Surrogate-model predictions for real and hypothetical materials:

When LaTiNbO6 in R3m is calculated with ML-HSE, the predicted band gap is 4.68 eV.